Surrogate-model predictions

compound	theory	remark	ideal work of separation [J m⁻²]
Imm2 Cu2GeTe3(101) on P63mc ZnS(10-10)	ML-r2SCAN+rVV10	this method failed a lab check: work of separation	0.55
1T'-MoTe2 (001)/CsCl-type NdCd (111) stack	ML-r2SCAN+rVV10	-	1.41
rock-salt TbTe (100)/cubic SrZrO3 (100) stack	ML-r2SCAN+rVV10	this method failed a lab check: work of separation	1.2
I4/mcm Zr2Si(101) on Fm-3m Na2Te(110)	ML-r2SCAN+rVV10	this method failed a lab check: work of separation	0.88
tetragonal NbP (001)/hexagonal Nb2GaC (10-10) stack	ML-r2SCAN+rVV10	-	2.94
cubic Fe (110)/chalcopyrite CaGeN2 (110) stack	ML-r2SCAN+rVV10	this method failed a lab check: work of separation	2.53
CsCl-type HoHg (111)/cubic Sc3InN (110) stack	ML-r2SCAN+rVV10	-	2.33
B2 TiTc (111)/rhombohedral Sb (0001) stack	ML-r2SCAN+rVV10	-	3.4
P-4m2 InGaSb2(100) [zincblende (110)] on P63mc InN(11-20)	ML-r2SCAN+rVV10	-	1.34
rhombohedral PdCoO2 (01-15)/rock-salt HgPo (110) stack	ML-r2SCAN+rVV10	-	1.9
tetragonal YB4 (100)/trigonal La2O3 (01-11) stack	ML-r2SCAN+rVV10	this method failed a lab check: work of separation	1.49
orthorhombic LaRh (001)/rhombohedral Ni3S2 (01-12) stack	ML-r2SCAN+rVV10	-	2.74
Fd-3m SrPd2(100) on Pm-3m TmMg(110)	ML-r2SCAN+rVV10	-	2.75
Li(110) on TiB(101) (FeB structure)	ML-r2SCAN+rVV10	this method has passed no lab check, and failed one on pairs that react	2.48
orthorhombic ZrPtGe (001)/cubic HfRu (111) stack	ML-r2SCAN+rVV10	-	4.24
hexagonal Tc (0001)/tetragonal CuInSe2 (101) stack	ML-r2SCAN+rVV10	this method failed a lab check: work of separation	2.13